Rough figures, taken from calculations and perturbed at random

When the Al_Ga substitutional defect next to one F atom in place of a host N atom in wurtzite GaN (P63mc) is calculated with approximate HSE06, the ε(+2/0) − E_V is 2.27 eV. We ran approximate HSE06 on a complex of boron replacing a silicon atom and boron on the silicon site in 3C-SiC and found that its -1/-2 ionization level above the VBM is 1.35 eV. We ran approximate HSE06 on Lu on Hf's site next to interstitial Cu in monoclinic HfO2 and found that its (+1/0) level measured from the valence band maximum is 2.33 eV. When a Ti_Al substitution beside S on the N site in wurtzite AlN (P63mc) is calculated with approximate HSE06, the transition level above valence band (+1/0) is 3.71 eV. When La on Al's site next to interstitial O in α-Al2O3 is calculated with approximate HSE06, the transition level for 0/-2 relative to the VBM is 4.28 eV. When the nearest-neighbour configuration of Mg on the Al sublattice and a vacancy left by a missing La atom in rhombohedral LaAlO3 is calculated with approximate HSE06 (remark: the host may rearrange around Mg_Al–v_La(0)), the 0/-3 ionization level above the VBM is 1.24 eV. When Cl on S's site next to a vacancy of Mo in bulk 2H-MoS2 is calculated with approximate HSE06 (remark: Cl_S–v_Mo(-3) may not be converged), the position of the -2/-3 level above the VBM is 1.76 eV.